These calculated values have been blurred a little, so none is exact

Compound & Symmetry & System & Functional & Remark & Result \\
\hline
alpha-Al2O3 & - & C dopant on an O site neighboring a N dopant on an O site & approximate HSE & - & trap level E_t − E_v (-1/-2) 4.99 eV \\
cuprite Cu2O & - & Zn dopant on a Cu site neighboring a Zn dopant on a Cu site & approximate HSE & - & E_bind (Zn_Cu^{+1} + Zn_Cu^{+1} -> (Zn_Cu-Zn_Cu)^{+2}, energy released on pairing) -0.42 eV \\
TiO2 & I4_1/amd & Ge hopping between interstitial positions, anatase, q=+4 & approximate r²SCAN & - & 3D migration barrier 1.1 eV \\
SiC & P6_3mc & B–vacancy pair moving on the Si sublattice, 4H, q=-2, unpaired electrons: 3 & approximate HSE & - & migration energy for two-dimensional diffusion in the (0 0 1) plane 3.49 eV \\
ZnS & F-43m & N–vacancy pair moving on the S sublattice, zinc-blende, q=-1 & approximate r²SCAN & The lowest form's or the saddle's largest moves, in the smaller cell and then in HSE06, add up to over 0.8 Å, so HSE06's value is less sure & 3D migration barrier 3 eV \\
cubic CaF2 & - & O dopant on a F site neighboring a F-site vacancy & approximate HSE & - & E_bind (Fermi level in the middle of the gap, energy released on pairing) 0.42 eV \\
monoclinic HfO2 & - & Si dopant on a Hf site neighboring a Si dopant on a Hf site & approximate HSE & - & trap level E_t − E_v (+1/0) 1.09 eV \\
cubic Y2O3 & Ia-3 & Ge dopant on an Y site neighboring a N dopant on an O site & approximate HSE & Ge_Y–N_O(+5) may not be converged & E_bind (Ge_Y^{+1} + N_O^{+4} -> (Ge_Y-N_O)^{+5}, energy released on pairing) 0.51 eV \\
cubic BAs & F-43m & As-site vacancy & approximate HSE & v_As(0) can rearrange into a lower defect; v_As(-1) can rearrange into a lower defect & acceptor ionization energy (0/-1) 1.17 eV \\
GaAs & - & Pd hopping between interstitial positions, q=0 & approximate r²SCAN & - & 3D migration barrier 0.33 eV \\
SnO & P4/nmm & Si hopping between interstitial positions, tetragonal, q=0 & approximate r²SCAN & In r2SCAN a form with the displaced host atom further from the guest, or the host further rearranged, lies up to 0.2 eV below the lowest compact form; In r2SCAN, at the lowest form, the triplet lies only +0.07 eV from the closed shell before it relaxes, and no path was calculated in it & migration energy for two-dimensional diffusion in the (0 0 1) plane 1.54 eV \\
zinc-blende Si0.5Ge0.5 & F-43m & P dopant on a Si site neighboring a Ge-site vacancy, long-range-ordered alloy & approximate HSE & P_Si–v_Ge(-1) can rearrange into a lower defect; P_Si(+1) can rearrange into a lower defect; v_Ge(-2) can rearrange into a lower defect & E_bind (P_Si^{+1} + V_Ge^{-2} -> (P_Si-V_Ge)^{-1}, energy released on pairing) 1.75 eV \\
hafnon (HfSiO4) & - & B dopant on a Si site neighboring a Ti dopant on a Hf site & approximate HSE & - & E_bind (B_Si^{0} + Ti_Hf^{0} -> (B_Si-Ti_Hf)^{0}, energy released on pairing) 0.4 eV \\
diamond cubic Si & Fd-3m & C on Si's site next to interstitial Cr & approximate HSE & - & trap level E_t − E_v (+1/0) 0.08 eV \\
monoclinic ZrO2 & P21/c & La on Zr's site next to interstitial H & approximate HSE & - & trap level E_t − E_v (0/-2) 4.24 eV \\
GaSb & - & Ga-on-Sb antisite neighboring a Zn dopant on a Ga site & approximate HSE & Ga_Sb(0) may not be converged & E_bind (Fermi level at the valence band maximum, energy released on pairing) 0.29 eV \\
AlN & - & Ge dopant on an Al site neighboring a S dopant on a N site & approximate HSE & - & E_bind (Fermi level in the middle of the gap, energy released on pairing) -1.15 eV \\
rutile SnO2 & P42/mnm & N on O's site & approximate HSE & - & acceptor ionization energy (0/-1) 2.51 eV \\
ZnO & - & Pt hopping between interstitial positions, q=+1, unpaired electrons: 1 & approximate r²SCAN & - & migration energy for two-dimensional diffusion in the (0 0 1) plane 0.69 eV \\
rhombohedral LaAlO3 & - & F dopant on an O site neighboring an Al-site vacancy & approximate HSE & the host may rearrange around F_O–v_Al(+1) & trap level E_t − E_v (+1/-2) 1.21 eV \\
TiN & - & Si–vacancy pair moving on the Ti sublattice & approximate r²SCAN & The lowest form has the vacancy as far from the guest as the definition allows, so they may repel, and be kept together only by the definition & 3D migration barrier 3.38 eV \\
hexagonal La2O3 & P-3m1 & Ge on La's site next to Si on La's site & approximate HSE & - & E_bind (neutral pair from neutral constituents, energy released on pairing) 2.92 eV \\
GaN & - & Zn dopant on a Ga site neighboring a native Ga interstitial & approximate HSE & Zn_Ga–Ga_i(+2) has rearranged away from the named sites; Zn_Ga–Ga_i(0) has rearranged away from the named sites & trap depth E_c − E_t (+2/0) -0.06 eV \\
rutile GeO2 & P42/mnm & Sb on Ge's site next to a vacancy of Ge & approximate HSE & the host may rearrange around Sb_Ge–v_Ge(+3); a lower state of Sb_Ge–v_Ge(+3) may be missing; the host may rearrange around Sb_Ge–v_Ge(+1) & trap level E_t − E_v (+3/+1) -0.04 eV \\
Ge & - & Sn substitutional neighboring a Li interstitial defect & approximate HSE & - & E_bind (Sn_Ge^{0} + Li_i^{+1} -> (Sn_Ge-Li_i)^{+1}, energy released on pairing) 0.09 eV \\
InGaZnO4 & P2/m & N dopant on an O site neighboring a F interstitial defect, long-range-ordered alloy & approximate HSE & N_O–F_i(0) can rearrange into a lower defect; the host may rearrange around N_O–F_i(0); N_O–F_i can rearrange into a lower defect; F_i can rearrange into a lower defect & E_bind (N_O^{0} + F_i^{0} -> (N_O-F_i)^{0}, energy released on pairing) 1.15 eV \\
C & Fd-3m & As-vacancy complex & approximate HSE & - & trap level E_t − E_v (+1/0) 0.57 eV \\
CuAu-I ordered InGaAs2 & P-4m2 & Si on Ga's site next to a vacancy of In, an ordered alloy & approximate HSE & Si_Ga–v_In(-1) can rearrange into a lower defect; Si_Ga–v_In can rearrange into a lower defect & acceptor ionization energy (0/-1) 0.24 eV \\
α-quartz SiO2 & P3_221 & Ga dopant on a Si site neighboring a N dopant on an O site & approximate HSE & - & trap level E_t − E_v (-1/-2) 5.57 eV \\
tetragonal SrTiO3 & - & Al dopant on a Ti site neighboring a H interstitial defect & approximate HSE & sensitive to the host's soft mode; the perfect host can distort, which the reference lacks & E_bind (Al_Ti^{0} + H_i^{+1} -> (Al_Ti-H_i)^{+1}, energy released on pairing) 0.4 eV \\
YF3 & Pnma & Mo migration by the interstitial mechanism, orthorhombic, charge +2, unpaired electrons: 2 & approximate HSE & - & energy barrier for migration along [0 1 0] 2.22 eV \\
ordered Hf0.5Zr0.5O2 & Pc & Ta dopant on a Hf site neighboring a H interstitial defect, long-range-ordered alloy & approximate HSE & some electrons of Ta_Hf–H_i(-5) may be the host's own; Ta_Hf–H_i(-5) may not be converged; some electrons of Ta_Hf–H_i(-6) may be the host's own; Ta_Hf–H_i(-6) may not be converged; the host may rearrange around Ta_Hf–H_i(-6) & trap level E_t − E_v (-5/-6) 5.22 eV \\